Learned estimates of DFT results for materials that may not exist (not first-principles results):

[ML-r²SCAN+rVV10 with HSE06 band edges] BP(111)A on Ba2HfS4(001): valence-band edge of BP above that of Ba2HfS4 = 1.7 eV
[ML-r²SCAN+rVV10 with HSE06 band edges] AgLaOS(001) on NdSF(001) (remark: 4f levels left out): valence-band edge of AgLaOS above that of NdSF = 1.7 eV
[ML-r²SCAN+rVV10 with HSE06 band edges] CaCl2(010) on cubic C(111), lattice match 3: valence-band edge of CaCl2 above that of C = -1.1 eV
[ML-r²SCAN+rVV10 with HSE06 band edges] P-3m1 Pr2O2Se(01-11) on I-4 Cu2ZnSnS4(100) (remark: 4f levels left out): valence-band edge of Pr2O2Se above that of Cu2ZnSnS4 = 0.2 eV
[ML-r²SCAN+rVV10 with HSE06 band edges] RuSb2(110) on rhombohedral Ga2O3(0001): valence-band edge of RuSb2 above that of Ga2O3 = 2.5 eV
[ML-r²SCAN+rVV10 with HSE06 band edges] Ba2TiO4(001) on hexagonal MoS2(0001): valence-band edge of Ba2TiO4 above that of MoS2 = 0.0 eV
[ML-r²SCAN+rVV10 with HSE06 band edges] R-3c Fe2O3(0001) on P42/mnm TiO2(100): valence-band edge of Fe2O3 above that of TiO2 = 1.6 eV
[ML-r²SCAN+rVV10 with HSE06 band edges] RuP2(101) on SrTiO3(110), lattice match 2: valence-band edge of RuP2 above that of SrTiO3 = 2.6 eV
[ML-r²SCAN+rVV10 with HSE06 band edges] Pmn21 Cu2ZnSiS4(010) on Pnnm RuSb2(010): valence-band edge of Cu2ZnSiS4 above that of RuSb2 = -0.5 eV
[ML-r²SCAN+rVV10 with HSE06 band edges] BiSe2(100) on orthorhombic perovskite BaTiO3(100): valence-band edge of BiSe2 above that of BaTiO3 = 2.6 eV
[ML-r²SCAN+rVV10 with HSE06 band edges] BaZrO3(100) on InN(0001)A: valence-band edge of BaZrO3 above that of InN = -1.2 eV
[ML-r²SCAN+rVV10 with HSE06 band edges] R-3m YOF(0001) on F-43m AlSb(110): valence-band edge of YOF above that of AlSb = -4.0 eV